Output of a DFT surrogate for known or invented materials (not calculations)

| Compound | Space group | Theory | ΔHf [eV per atom] |
|---|---|---|---|
| SrKBTeO₆ | P-1, triclinic | ML-DFT-r2SCAN | -2.18 |